Predictions of a model fitted to DFT for materials that may not exist:

Calculations on Ba2Mg2CuP3 (P63/mmc, No. 194) with ML-DD-r²SCANH with spin-orbit coupling yield an estimated energy gap of 1.04 eV.

With ML-DFT-r2SCAN, we obtain for a single phosphorus impurity atom in Hf (Pm-3n, No. 223) a heat of solution ΔH_sol from the pure element of -1.07 eV.

Calculations on the β-(InxGa1−x)2O3 (x = 0.25)/β-(AlxGa1−x)2O3 (x = 0.625) interface, pseudomorphic on β-Al0.75In0.5Ga0.75O3(−201) with an ML model of a dielectric-dependent hybrid with spin–orbit coupling (remark: this method failed a lab check) yield a conduction band offset of the second layer with respect to the first layer of 1.02 eV.

Calculations on non-crystalline Ni-Zr-W (25 at.% Zr and 24 at.% W, balance Ni) with ML-DFT-r2SCAN (remark: a learned potential made the glass; the modulus is about 15% above a fully relaxed glass's) yield a Young's modulus of 127 GPa.

With ML-DFT-PBEsol, we obtain for the (211) surface of Ta2GeSi (P42/n) a specific surface energy of 1.98 J/m².

Calculations on amorphous SiO2/HfO2 with an oxide layer of 75% Bi and 25% Ga with ML-DFT-r2SCAN (remark: a learned potential made the glass; this method failed a lab check; the HfO2 is largely crystalline) yield a ΔVT of -0.571 V.

Calculations on LaCuO3(001) surface (P21/c, No. 14) with ML-RPBE yield an energy of oxygen adsorption with the revised Perdew–Burke–Ernzerhof (RPBE) functional of 2.86 eV.

Calculations on Ga-Se-Si-As glass (20 at.% Se, 15 at.% Si and 7 at.% As, balance Ga) with ML-DFT-HSE06 (remark: a learned potential made the glass) yield an estimated Eg excluding tail states of 1.96 eV.

With ML-r²SCANh, we obtain for ordered K0.8Li0.2TaO3 (Pmm2, No. 25) an estimated energy gap of 3.51 eV.

Calculations on AgLiV2O7 (I-4, No. 82) with ML-DFT-r2SCAN (remark: without LO-TO splitting) yield a maximum zone-center phonon frequency (no LO-TO splitting) of 953 1/cm.

With ML-r²SCAN+rVV10, we obtain for CsCdCuS2 (Pcca, No. 54) (300 K) a κ_lat without phonon-isotope scattering of 0.77 W/m-K.

Calculations on Nd3SrO(111) surface (Pm-3m, No. 221) with ML-r²SCAN+rVV10 yield a specific surface energy of 0.93 J/m².

With ML-DFT-r2SCAN, we obtain for Cu-N glass (7 at.% N, balance Cu) (remark: a learned potential made the glass; the modulus is about 15% above a fully relaxed glass's) a Young's modulus of 82 GPa.

With ML-r²SCAN+U, we obtain for CdMn3Br8 (R-3m) a me* of 0.48 mₑ.

Calculations on RaB2O4 (C2/m, No. 12) with ML-DFT-HSE06 yield an estimated energy gap of 6.17 eV.

With ML-HSE06 with spin–orbit coupling, we obtain for the AlxGa1−xP (x = 0.3125)/In0.3125Al0.6875As0.9375Sb0.0625 interface, pseudomorphic on ZnSe(001) (remark: this method failed a lab check) a conduction band offset of the second layer with respect to the first layer of 0.19 eV.